Machine-learning estimates, not calculations

With ML-r²SCAN+rVV10, we obtain for the interface between Ce (111) and brookite-structured TiO2 (001) (remark: this method failed a lab check: a work of adhesion's change between two substrates) a work of separation of 2.33 J/m2.

Calculations on the interface between Pt (001) and ReO3 (110) with ML-r²SCAN+rVV10 (remark: this method has passed no lab check, and failed one on pairs that react) yield a work of separation of 0.75 J/m2.

Calculations on orthorhombic BaPd (010) on a cubic Yb (110) substrate with ML-r²SCAN+rVV10 yield a work of separation of 0.93 J/m2.

With ML-r²SCAN+rVV10, we obtain for P-31c Ti3O(10-11) on P63/mmc Ta2GaC(0001) a work of separation of 4.31 J/m2.

With ML-r²SCAN+rVV10, we obtain for tetragonal Mo2N (101) on a CsCl-type TiRe (100) substrate a work of separation of 6.46 J/m2.

Calculations on tetragonal SrGa4 (101) on a MAX-phase Zr2InN (0001) substrate with ML-r²SCAN+rVV10 yield a work of separation of 3.16 J/m2.

With ML-r²SCAN+rVV10, we obtain for hexagonal NbSi2 (0001) on a tetragonal CuAl2 (110) substrate a work of separation of 3.29 J/m2.

With ML-r²SCAN+rVV10, we obtain for Pm-3m TiIr3(110) on Pm-3m NdHg(111) a work of separation of 3.84 J/m2.

Calculations on the interface between Al3Sc (111) and MoO2 (−101) with ML-r²SCAN+rVV10 (remark: this method has passed no lab check, and failed one on pairs that react) yield a work of separation of 2.58 J/m2.

With ML-r²SCAN+rVV10, we obtain for I4/mmm SnF4(001) on P-3m1 SrMg2Bi2(0001) a work of separation of 0.88 J/m2.

Calculations on monoclinic Ni3Sn4 (100) on a cubic AgCl (100) substrate with ML-r²SCAN+rVV10 (remark: this method failed a lab check: work of separation) yield a work of separation of 1.55 J/m2.

Calculations on cubic AuZn (111) on a cubic NaF (100) substrate with ML-r²SCAN+rVV10 (remark: this method failed a lab check: work of separation) yield a work of separation of 0.51 J/m2.

Calculations on the interface between Zr (0001) and KBr (001) with ML-r²SCAN+rVV10 (remark: this method failed a lab check: a work of adhesion's change between two substrates) yield a work of separation of 0.65 J/m2.

Calculations on α-CaF2 (111) on a rhombohedral NaInS2 (10-11) substrate with ML-r²SCAN+rVV10 yield a work of separation of 0.4 J/m2.

With ML-r²SCAN+rVV10, we obtain for orthorhombic ZrSi (001) on an orthorhombic BiTaO4 (010) substrate (remark: this method failed a lab check: work of separation) a work of separation of 1.63 J/m2.

Calculations on P63/mmc V2GaC(10-10) on I4/mcm Hf2Si(101) with ML-r²SCAN+rVV10 yield a work of separation of 2.41 J/m2.

Calculations on monoclinic Pd5B2 (100) on a cubic Nb3Pt (110) substrate with ML-r²SCAN+rVV10 yield a work of separation of 4.13 J/m2.

Calculations on cubic TbHg (110) on a MgCu2-type NdPt2 (100) substrate with ML-r²SCAN+rVV10 yield a work of separation of 2.91 J/m2.

Calculations on hexagonal close-packed Os (10-11) on a cubic ZrIr3 (110) substrate with ML-r²SCAN+rVV10 yield a work of separation of 5.64 J/m2.

With ML-r²SCAN+rVV10, we obtain for cubic Co2MnGa (100) on a cubic Si (110) substrate (remark: this method failed a lab check: work of separation) a work of separation of 3.75 J/m2.

Calculations on tetragonal TaO2 (100) on a cubic ScPd3 (111) substrate with ML-r²SCAN+rVV10 yield a work of separation of 2.11 J/m2.

Calculations on cubic NaCl (100) on a tetragonal La2O2Te (102) substrate with ML-r²SCAN+rVV10 yield a work of separation of 0.61 J/m2.

With ML-r²SCAN+rVV10, we obtain for cubic HoTl (100) on an orthorhombic InBr (010) substrate (remark: this method failed a lab check: work of separation) a work of separation of 1.66 J/m2.

Calculations on face-centered cubic Au (111) on a cubic Rb2SnCl6 (110) substrate with ML-r²SCAN+rVV10 (remark: this method failed a lab check: work of separation) yield a work of separation of 0.32 J/m2.

Calculations on cubic CoGa (110) on a rhombohedral PdCoO2 (01-12) substrate with ML-r²SCAN+rVV10 yield a work of separation of 2.31 J/m2.

With ML-r²SCAN+rVV10, we obtain for the interface between Rh (001) and TiSi-terminated Ti5Si3 (0001) (remark: this method has passed no lab check, and failed one on pairs that react) a work of separation of 5.25 J/m2.

Calculations on the interface between Mg (0001) and ZnO (10−10) with ML-r²SCAN+rVV10 (remark: this method failed a lab check: a work of adhesion's change between two substrates) yield a work of separation of 1.35 J/m2.

Calculations on tetragonal Y2Ge2O7 (001) on a scheelite HfGeO4 (001) substrate with ML-r²SCAN+rVV10 yield a work of separation of 1.35 J/m2.

Calculations on L12-ordered CuAu3 (110) on a monoclinic LaTaO4 (100) substrate with ML-r²SCAN+rVV10 (remark: this method failed a lab check: work of separation) yield a work of separation of 1.08 J/m2.

Calculations on tetragonal SrNb4O6 (001) on a rutile-type CoF2 (100) substrate with ML-r²SCAN+rVV10 (remark: this method failed a lab check: work of separation) yield a work of separation of 1.38 J/m2.

Calculations on t-HfO2 (001) on an orthorhombic Rb2Se3 (010) substrate with ML-r²SCAN+rVV10 yield a work of separation of 0.49 J/m2.

With ML-r²SCAN+rVV10, we obtain for hexagonal CuScO2 (11-20) on a monoclinic Ba2ZnO3 (001) substrate a work of separation of 1.46 J/m2.